# Properties predicted by machine learning for known or invented materials (not first-principles results)

[ML-r²SCAN] AgPd2S3 in P-3m1, at 300 K: lattice contribution to thermal conductivity in the isotopically pure limit = 1.64 W/m-K
[ML-r²SCAN] TcO(SO4) in C2/c, #15, for T = 300 K: lattice contribution to thermal conductivity in the isotopically pure limit = 5.8 W/m-K
[ML-r²SCAN] CeZnAsN in R-3m, temperature: 300: lattice contribution to the thermal conductivity at 300 K (directional average, single isotope per element, r2SCAN + BTE) = 8.7 W/m-K
[ML-r²SCAN] Ag2HfTeO6 in R-3, #148, for T = 300 K: lattice contribution to thermal conductivity in the isotopically pure limit = 4.3 W/m-K
[ML-r²SCAN] Gd2Cu2O5 in F222, #22, for T = 300 K: lattice contribution to thermal conductivity in the isotopically pure limit = 5.8 W/m-K
[ML-r²SCAN] HfOS in P4/nmm, #129: lattice contribution to the thermal conductivity at 300 K (directional average, single isotope per element, r2SCAN + BTE) = 13.6 W/m-K
[ML-r2SCAN+rVV10] ordered BeGeAs1.5P0.5 in P2_1, #4, for T = 300 K: lattice contribution to thermal conductivity in the isotopically pure limit = 46 W/m-K
[ML-r²SCAN] PrTi2BiO7 in Fd-3m, #227, for T = 300 K: lattice contribution to thermal conductivity in the isotopically pure limit = 1.50 W/m-K
[ML-r²SCAN] BaRa2AgSbBrF11 in P2, #3, for T = 300 K: lattice contribution to thermal conductivity in the isotopically pure limit = 0.53 W/m-K
[ML-r2SCAN+rVV10] Ra3In2As4 in C2/c, at 300 K: lattice contribution to thermal conductivity in the isotopically pure limit = 0.86 W/m-K
[ML-r2SCAN+rVV10] C4H4Br2O4 in P2_1/c, #14, temperature: 300: lattice contribution to the thermal conductivity at 300 K (directional average, single isotope per element, r2SCAN + BTE) = 1.43 W/m-K
[ML-r²SCAN] Cd5OSe4 in I-4m2: lattice contribution to the thermal conductivity at 300 K (directional average, single isotope per element, r2SCAN + BTE) = 2.95 W/m-K
[ML-r²SCAN] Bi2Pd2O7 in Fd-3m, #227: lattice contribution to the thermal conductivity at 300 K (directional average, single isotope per element, r2SCAN + BTE) = 5.3 W/m-K
[ML-r2SCAN+rVV10] ordered ZnSe0.5S0.5 in Pna2_1, #33, for T = 300 K: lattice contribution to thermal conductivity in the isotopically pure limit = 18.0 W/m-K
[ML-r2SCAN+rVV10] Y2Se2S in R-3m, #166, temperature: 300: lattice contribution to the thermal conductivity at 300 K (directional average, single isotope per element, r2SCAN + BTE) = 5.6 W/m-K
[ML-r²SCAN] NpTlRh2AuS6 in P-1, #2, for T = 300 K: lattice contribution to thermal conductivity in the isotopically pure limit = 1.59 W/m-K
[ML-r2SCAN+rVV10] AgLi2TaTe4 in P-42m, #111, temperature: 300: lattice contribution to the thermal conductivity at 300 K (directional average, single isotope per element, r2SCAN + BTE) = 1.71 W/m-K
[ML-r²SCAN] LaCaPO in R-3m, #166, for T = 300 K: lattice contribution to thermal conductivity in the isotopically pure limit = 5.4 W/m-K
[ML-r²SCAN] Y2Ta4Se3O19 in P21/c, at 300 K: lattice contribution to thermal conductivity in the isotopically pure limit = 1.92 W/m-K
[ML-r²SCAN] LaSm3O4S2 in P4mm, temperature: 300: lattice contribution to the thermal conductivity at 300 K (directional average, single isotope per element, r2SCAN + BTE) = 7.8 W/m-K
[ML-r²SCAN] Zr2TiO6 in P-31m, #162: lattice contribution to the thermal conductivity at 300 K (directional average, single isotope per element, r2SCAN + BTE) = 4.6 W/m-K
[ML-r2SCAN+rVV10] ZnHfSe3 in P2_1/m, #11, for T = 300 K: lattice contribution to thermal conductivity in the isotopically pure limit = 2.76 W/m-K
[ML-r²SCAN] TlPrTe4 in P4/nbm, #125: lattice contribution to the thermal conductivity at 300 K (directional average, single isotope per element, r2SCAN + BTE) = 0.61 W/m-K
[ML-r2SCAN+rVV10] Cs2CaEuBi2 in P-4m2: lattice contribution to the thermal conductivity at 300 K (directional average, single isotope per element, r2SCAN + BTE) = 1.10 W/m-K